Machine-learning estimates for materials that may not exist (not calculations).

1. SrBeCu2O5 (I4/m): ML-r²SCAN birefringence 0.706
2. C13H15ClN2O3 (P-1): ML-r2SCAN+rVV10 shifted to the HSE06 gap refractive index at long wavelengths 1.77
3. Sr2AgReO6 (P1): ML-HSE estimated band gap with spin-orbit coupling 2.20 eV
4. LiGaBr4 (P21/c): ML-r²SCAN r2SCAN gap without the coupling 4.02 eV
5. Rb8ZrW6O24 (P-31c): ML-r²SCAN cohesive energy 5.78 eV/atom
6. Cs2Li2GeSe4 (P-1): ML-r2SCAN+rVV10 shifted to the HSE06 gap onset of direct absorption at 1 per μm 3.12 eV
7. Ba2CrNpO6 (I4/m): ML-r2SCAN+U distance to the next valence band of its spin 0.337 eV
8. Ti2GaAsPdPt (P-6m2): ML-r²SCAN universal anisotropy index 0.40
9. Na2NHSO3 (Pccn): ML-r²SCAN strongest infrared line 1531 cm-1
10. SrYPt2 (P4/mmm): ML-r²SCAN colour CIELAB (L*) 79.2
11. KPrGeS4 (P21): ML-r2SCAN+rVV10 and r2SCAN electron polaron mass 2.48 m_e
12. Rb2MnCl2F2 (I4/mmm): ML-r2SCAN+U distance to the next conduction band of its spin 0.49 eV